Machine-learning estimates, not calculations

| Formula | Symmetry | System | Functional | Result |
|---|---|---|---|---|
| cubic diamond (C) | - | S in place of one C atom beside Pd substituting for C | ML-predicted HSE06 | binding energy (positive if they attract) (Pd_C(-2) + S_C(0) → Pd_C–S_C(-2)) 3.34 eV |
| MgO | Fm-3m | Ti on Mg's site next to interstitial vanadium (V, which isn't a vacancy) | estimated HSE06 | pair binding energy for neutral pair from neutral constituents (positive = bound) 0.92 eV |
| 4H-silicon carbide | P6₃mc, No. 186 | Si-site vanadium complexed with Si-site Ga | ML-HSE06 hybrid DFT | complex binding energy (Ga_{Si} (q = -1) + vanadium_{Si} (q = -1) ⇌ (Ga_{Si}–vanadium_{Si}) (q = -2), positive means attraction) -0.48 eV |
| InGaZnO4 | P2/m | sulfur replacing an oxygen atom beside a Lu_Zn substitution, an ordered alloy | ML-estimated HSE06 | binding energy (positive if they attract) (Fermi level at the valence band's top) -1.3 eV |
| wurtzite BeO | - | complex of a missing beryllium atom and interstitial sodium | estimated HSE06 | stabilization energy of the pair in v_Be(0) + Na_i(+1) → v_Be–Na_i(+1) 1.51 eV |
| alpha-quartz SiO2 | - | extra F atom between lattice sites immediately neighbouring a single P atom replacing O | ML-HSE06 | binding energy of the pair in charge state +4 3.98 eV |
| diamond cubic Si | Fd-3m | silver on the silicon site next to a platinum atom occupying a silicon site | ML-predicted HSE06 | binding energy (positive if they attract) (between neutral defects) 1.54 eV |
| Hf0.5Zr0.5O2 in hafnia's polar orthorhombic form, with Hf and Zr in alternate (001) planes | - | Si occupying one Hf site directly beside the Ge-on-Hf substitution | ML-HSE06 | energy lowering upon pairing, Ge_Hf(0) + Si_Hf(+1) → Ge_Hf–Si_Hf(+1) 0.59 eV |